| Crystal | Theory | Remark | Valence offset (film less substrate) [eV] |
|---|---|---|---|
| Fm-3m PbSe(100) on R-3m KNdTe2(10-14) | ML-r2SCAN+rVV10 with HSE06 band edges | 4f levels left out | 0.4 |